A fitted model's guesses (not calculations).

formula; symmetry; theory; remark; estimated band gap E_g [eV]
As4 C2 N6 O2; No. 15; ML-HSE06; -; 2.99
As1 Br3 S2 Yb6; No. 12; ML-HSE06; -; 0.88
Ba4 Ge1 Sc2 Se5; No. 12; ML-HSE06; -; 0.68
As1 Bi1 S4; No. 4; ML-HSE06; -; 2.22
Ca1 Li2 P2 Pd2; No. 166; ML-HSE06; -; 0.00
O6 Pt1 Ra2 Th1; No. 225; ML-HSE06; -; 3.99
Mg1 Se5 Si2; No. 63; ML-HSE06; -; 2.42
B1 Ca4 La3 Mg4 Nb4 O24; No. 82; ML-evGW0; -; 5.73
Cu1 La1 Rb3 S4; No. 20; ML-HSE06; -; 0.84
S2 Se1 Zn3; No. 9; an ML model of an optimally tuned hybrid with spin-orbit coupling; -; 3.48
Al1 Ge2 N3; No. 9; ML-HSE06; -; 2.59
FrRa4Bi3O12; Im-3m; ML-HSE06; -; 1.77
Mo2 Ni16 O38 W1; No. 159; ML-HSE06; -; 1.65
Na3Cr6H18C7N9O5; P-62c; ML-HSE06; -; 2.82
F3 Rb1 Sn1; No. 8; ML-HSE06; -; 4.55
Li5AuPd4In6; F-43m; ML-HSE06; -; 0.00
Dy2 Ir1 O6 Y1; No. 225; ML-HSE06; 4f levels left out; 3.61
Ba4 Nb3 O15 Sc1 Sn1; No. 156; ML-HSE06; -; 4.36
Hf1 K2 Li2 Pd3 Se8; No. 13; ML-HSE06; -; 1.36
Sr2RuZrS6; P21/c; ML-HSE06; -; 0.70
Ce4 O9 Pd1; No. 69; ML-GW (G₀W₀@r2SCAN); -; 2.31
Bi1 In5 Se6; No. 12; ML-HSE06; -; 0.00
B4 Ni1 O7; No. 13; ML-HSE06; -; 5.13
Ag1 H5 N2 Ni2 O5; No. 14; ML-HSE06; -; 3.56